Properties predicted by machine learning for real and hypothetical materials (not first-principles results):

| compound | symmetry | case | theory | surface energy per unit area [J m⁻²] |
|---|---|---|---|---|
| ZrTaIr2SnSb | P-4m2 | (110) surface | ML-PBEsol | 2.2 |
| barium strontium lead fluoride BaSr₂PbF₈ | R3̄m | (101̄4) surface | ML-r2SCAN | 0.4 |
| CuRh | Pmma | (111) surface | ML-r2SCAN | 2.0 |
| Y₂Rb₂CsBF₁₂(122̄) slab | P1̄ | - | ML-r2SCAN | 0.3 |
| W2P | Pnnm | (100) surface | ML-r2SCAN | 2.1 |
| scandium silver telluride Sc₂AgTe | C2/c | (101̄) surface | ML-r2SCAN | 0.7 |
| nickel sulfide Ni₁₆S₇ | I4̄3m | (211) surface | ML-r2SCAN | 1.2 |
| thallium calcium thorium selenide Tl₂CaThSe₄ | P2/m | (111̄) surface | ML-r²SCAN+rVV10 | 0.4 |
| Hf₄GeN₃(101̄0) slab | P6₃/mmc | - | ML-r2SCAN | 1.7 |
| MnIr₂ intermetallic | Cm | (010) surface | ML-r2SCAN | 2.6 |
| Rb2CaI2Cl2 | P21/m | (30-2) surface | ML-r²SCAN+rVV10 | 0.2 |
| Ta₂Co₂Mn₂SrGe₂(001) slab | P2/m | - | ML-r2SCAN | 0.8 |
| struvite-(K) (KMgPO₄·6H₂O) | - | (120) surface | ML-r²SCAN+rVV10 | 0.5 |
| magnesium hafnium nitride MgHf₂N₃ | C2/m | (131) surface | ML-r2SCAN | 1.5 |
| SnAu₁₂Sr₅Si₆Se₂₄(010) slab | C2 | - | ML-r2SCAN | 0.2 |
| Sc6Cu2O | P21/c | (10-3) surface | ML-r²SCAN+rVV10 | 1.7 |